Estimates for ideal, clean interfaces

{"formula": "I4/mcm Zr2Ni(110) on P63/mmc Be(0001)", "xc": "surrogate r²SCAN+rVV10", "work of separation [J/m²]": 3.3}
{"formula": "PrPt2(111) [Fd-3m]/La4Ti3O12(01-12) [R-3]", "xc": "surrogate r²SCAN+rVV10", "remark": "this method failed a lab check: work of separation", "work of separation [J/m²]": 2.3}
{"formula": "V3Ge(110) [Pm-3n]/Mo5Si3(110) [I4/mcm]", "xc": "surrogate r²SCAN+rVV10", "work of separation [J/m²]": 5.2}
{"formula": "YF3(010) [Pnma]/HfS3(001) [P2_1/m]", "xc": "surrogate r²SCAN+rVV10", "work of separation [J/m²]": 0.3}
{"formula": "AgMg(110) on PbO(001) (litharge structure)", "xc": "surrogate r²SCAN+rVV10", "remark": "this method failed a lab check: a work of adhesion's change between two substrates", "work of separation [J/m²]": 0.5}
{"formula": "TaMoN(001) [P4/nmm]/HfSe3(001) [P2_1/m]", "xc": "surrogate r²SCAN+rVV10", "remark": "this method failed a lab check: work of separation", "work of separation [J/m²]": 1.1}
{"formula": "Cu(110) [Fm-3m]/Cu2ZnSiTe4(110) [I-42m]", "xc": "surrogate r²SCAN+rVV10", "remark": "this method failed a lab check: work of separation", "work of separation [J/m²]": 1.4}
{"formula": "PbSe(100) [Fm-3m]/BaBr2(100) [Pnma]", "xc": "surrogate r²SCAN+rVV10", "work of separation [J/m²]": 0.3}
{"formula": "ZrO2(111) [Fm-3m]/CaIr2P2(0001) [P3_221]", "xc": "surrogate r²SCAN+rVV10", "work of separation [J/m²]": 1.1}
{"formula": "YRh2(100) [Fd-3m]/Na3AgO2(001) [Ibam]", "xc": "surrogate r²SCAN+rVV10", "remark": "this method failed a lab check: work of separation", "work of separation [J/m²]": 2.1}
{"formula": "CoSn2(110) [I4/mcm]/Ti(10-10) [P6_3/mmc]", "xc": "surrogate r²SCAN+rVV10", "work of separation [J/m²]": 3.8}
{"formula": "RuO2(101) [P4_2/mnm]/VB(010) [Cmcm]", "xc": "surrogate r²SCAN+rVV10", "work of separation [J/m²]": 4.6}